| compound | space group | method | percentage of solar radiation absorbed by an opaque slab [%] |
|---|---|---|---|
| Y9Mg24Sn14Os2 | Cmmm | ML-DFT-r2SCAN | 45 |
| Ba17In15Ir2Pt6 | P1 | ML-DFT-r2SCAN | 47 |
| P₂Ga₂In | P3̄m1, trigonal | ML-DFT-r2SCAN | 55 |
| ZrSiSe (zirconium silicon selenide) | Pnma, orthorhombic | ML-r²SCAN+rVV10 | 55 |
| Sr₆Al₁₆Ir₇ intermetallic | Fm3̄m, cubic | ML-DFT-r2SCAN | 48 |
| Li₄FeCuPd₂ intermetallic | R3̄m, rhombohedral | ML-DFT-r2SCAN | 33 |
| Y₈Zn₂Cu₇Ag₇ intermetallic | I2₁2₁2₁, orthorhombic | ML-DFT-r2SCAN | 34 |
| Cu2InF8 | C2/m | ML-DFT-r2SCAN | 81 |